Properties predicted by machine learning for possibly hypothetical materials (not calculations):

According to ML-r2SCAN meta-GGA, VPb on amorphous ZrO2 (remark: a learned potential made the glass; this method failed a lab check) has a gate electrode EWF of 4.1 eV.
According to ML-r2SCAN meta-GGA, Ag₂ScRuO₅ in Im-3 has a predicted E_g of 0.5 eV.